Within ML-r2SCAN, an Al1 Ga1 Pd1 Yb1(001) slab in C2/m, monoclinic is found to have a surface energy per unit area of 1.26 J m⁻².
Within ML-r2SCAN+rVV10, a Ga4 Pu3 Zn2(100) slab in C2/m, monoclinic is found to have a surface energy per unit area of 1.41 J m⁻².
Within ML-r2SCAN+rVV10, a La3 O1 Zn1(101̄1) slab in R3̄c, rhombohedral is found to have a surface energy per unit area of 1.15 J m⁻².
an Al14 Ca3 Cu6 Mn1 Ni1 Pt3(100) slab in P4/nmm, tetragonal was studied in ML-r2SCAN, where its surface energy per unit area equals 1.36 J m⁻².